Machine-learning estimates, not calculations

* I4/m Ti5Se4(110) on P42/mmc PtS(101): ML-estimated r2SCAN+rVV10 (remark: this method failed a lab check: work of separation) work of separation 1.47 J/m^2
* TaGe₂(10-11) [P6₂22]/Ta₂N(10-10) [P-31m] interface: ML-estimated r2SCAN+rVV10 work of separation 3.34 J/m^2
* PdCu₃(100) [Pm-3m]/AgCl(100) [Fm-3m] interface: ML-estimated r2SCAN+rVV10 (remark: this method failed a lab check: work of separation) work of separation 1.4 J/m^2
* Mo(110) on a rutile-structured OsO₂(110) substrate: ML-estimated r2SCAN+rVV10 (remark: this method has passed no lab check, and failed one on pairs that react) work of separation 3.95 J/m^2
* P63/mmc Ta2GaC(0001) on C2/m SrBi2O4(100): ML-estimated r2SCAN+rVV10 (remark: this method failed a lab check: work of separation) work of separation 1.36 J/m^2
* Ti(10-11) [P6₃/mmc]/Mo₃B₂(110) [P4/mbm] interface: ML-estimated r2SCAN+rVV10 work of separation 5.85 J/m^2
* Ta(111) [Im-3m]/Al₂O₃(0001) [R-3c] interface: ML-estimated r2SCAN+rVV10 (remark: this method failed a lab check: work of separation) work of separation 3.43 J/m^2
* YSi(111) [Cmcm]/WS₂(0001) [P6₃/mmc] interface: ML-estimated r2SCAN+rVV10 (remark: this method failed a lab check: work of separation) work of separation 0.63 J/m^2
* Fm-3m YSe(100) on Cmcm Sr3Sn2O7(100): ML-estimated r2SCAN+rVV10 (remark: this method failed a lab check: work of separation) work of separation 1.66 J/m^2
* Sr(111) on a fluorite-structured SrF₂(110) substrate: ML-estimated r2SCAN+rVV10 (remark: this method failed a lab check: a work of adhesion's change between two substrates) work of separation 0.52 J/m^2
* Cmc21 Zn2PN3(100) on R-3c TeO3(01-12): ML-estimated r2SCAN+rVV10 work of separation 2.45 J/m^2
* PtIn₂(111) [Fm-3m]/Pd₂B(010) [Pnnm] interface: ML-estimated r2SCAN+rVV10 work of separation 2.07 J/m^2
* PdCu₃(100) [Pm-3m]/TiAl₃(001) [I4/mmm] interface: ML-estimated r2SCAN+rVV10 work of separation 4.7 J/m^2
* Sr(001) on a matlockite-structured LaOBr(001) substrate: ML-estimated r2SCAN+rVV10 (remark: this method failed a lab check: a work of adhesion's change between two substrates) work of separation 0.37 J/m^2
* Pt₂Si(100) [I4/mmm]/ZrSi₂(010) [Cmcm] interface: ML-estimated r2SCAN+rVV10 work of separation 3.23 J/m^2
* LuNbO₄(110) [C2/c]/ZnSiN₂(120) [Pna2₁] interface: ML-estimated r2SCAN+rVV10 work of separation 1.77 J/m^2